cubic LaCd(111) on trigonal Ge$_{2}$Sb$_{2}$Te$_{5}$(0001)
functional: ML-r2SCAN+rVV10 with HSE06 band edges
remark: this method failed a lab check
Schottky barrier Φ$_{n}$: 0.07 eV

cubic Fe(100) on rhombohedral MgCN$_{2}$(01-12)
functional: ML-r2SCAN+rVV10 with HSE06 band edges
remark: this method failed a lab check
Schottky barrier Φ$_{n}$: 1.80 eV

trigonal NiTe$_{2}$(0001) on spinel MgSc$_{2}$S$_{4}$(100)
functional: ML-r2SCAN+rVV10 with HSE06 band edges
remark: this method failed a lab check
Schottky barrier Φ$_{n}$: 0.44 eV

cubic TaC(100) on rock-salt LiF(100)
functional: ML-r2SCAN+rVV10 with HSE06 band edges
remark: this method failed a lab check
Schottky barrier Φ$_{n}$: 4.95 eV